Compound  Space group  Method  VBM depth below vacuum [eV]
Cs2SbTe(113) surface  P4/mmm, tetragonal  ML-DFT (r2SCAN)  2.65
Mg3Cd2Ge2Te7(110) surface  C2/c, monoclinic  ML-r2SCAN+rVV10  5.16
SrCuW2O8(101) surface  P-1, triclinic  ML-DFT (r2SCAN)  6.72
Li2O2(021) surface  Cmce, orthorhombic  ML-DFT (r2SCAN)  3.81